ML estimates for known or invented materials (not simulated directly).

The (120) facet of Fe4OTe5 in Pmc2_1 (from the bulk band edges) was studied in ML-r2SCAN+U, where its IP equals 5.27 eV.
The (001) facet of Al2Ga2Ge3Os4 in P-4c2 (from the bulk band edges) was studied in ML-DFT (r2SCAN), where its IP equals 4.32 eV.
Within ML-DFT (r2SCAN), the (001) surface of RbReO4 in P-1 (from the bulk band edges) is found to have an IP of 7.61 eV.
Within ML-DFT (r2SCAN), the (110) facet of CaK2O2 in I4/mmm (from the bulk band edges) is found to have an IP of 3.07 eV.
The (10-12) surface of Na2LiBi in P63/mmc (from the bulk band edges) was studied in ML-DFT (r2SCAN), where its IP equals 3.19 eV.
The (112) facet of CaC2O4N4H6 in P2_1/c (from the bulk band edges) was studied in ML-DFT (r2SCAN), where its IP equals 6.76 eV.
The (100) facet of LaO3Sc in Pm-3m (from the bulk band edges) was studied in ML-hybrid DFT (HSE06), where its IP equals 5.43 eV.
Within ML-DFT (r2SCAN), the (101) facet of C4H12AuN in P4/nmm (from the bulk band edges) is found to have an IP of 5.39 eV.
The (111) facet of cubic double perovskite Ba2O6UZn (from the bulk band edges) was studied in ML-DFT (r2SCAN), where its IP equals 4.59 eV.
The (11-20) facet of La7O30W7 in R-3 (from the bulk band edges) was studied in ML-hybrid DFT (HSE06), where its IP equals 4.54 eV.
Within ML-hybrid DFT (HSE06), the (001) facet of As2K3LiO7 in C222_1 (from the bulk band edges) is found to have an IP of 6.91 eV.
The (001) facet of AsInO4 in Cmcm (from the bulk band edges) was studied in ML-hybrid DFT (HSE06), where its IP equals 7.55 eV.
Within ML-hybrid DFT (HSE06), the (10-10) facet of Mg2O3Zn in P-3m1 (from the bulk band edges) is found to have an IP of 8.70 eV.
Within ML-r2SCAN+rVV10, the (01-12) facet of As2BeGeNa2 in P3m1 (from the bulk band edges) is found to have an IP of 3.73 eV.
Within ML-hybrid DFT (HSE06), the (001) facet of MgO3Sn in Cmcm (from the bulk band edges) is found to have an IP of 8.68 eV.
The (010) facet of AgF5Ru in Pbcm (from the bulk band edges) was studied in ML-hybrid DFT (HSE06), where its IP equals 8.05 eV.
Within ML-hybrid DFT (HSE06), the (10-14) facet of K4MgP2 in R-3m (from the bulk band edges) is found to have an IP of 2.62 eV.
Within ML-hybrid DFT (HSE06), the (011) facet of CO8SSb2Sn in P1 (from the bulk band edges) is found to have an IP of 7.43 eV.
The (100) facet of GeSTe in P2_1/c (from the bulk band edges) was studied in ML-r2SCAN+rVV10, where its IP equals 5.49 eV.
Within ML-DFT (r2SCAN), the (100) facet of CdHfS5Sr2 in Cmc2_1 (from the bulk band edges) is found to have an IP of 5.32 eV.
The (001) facet of Br2V in C2/m (from the bulk band edges) was studied in ML-hybrid DFT (HSE06), where its IP equals 6.54 eV.
Within ML-r2SCAN+U, the (10-10) facet of O8W3Zn2 in P6_3mc (from the bulk band edges) is found to have an IP of 6.14 eV.
The (0001) facet of As2STe2 in R-3m (from the bulk band edges) was studied in ML-r2SCAN+rVV10, where its IP equals 4.84 eV.
The (10-1) facet of Br6GdNa3 in P2_1/c (from the bulk band edges) was studied in ML-hybrid DFT (HSE06), where its IP equals 8.06 eV.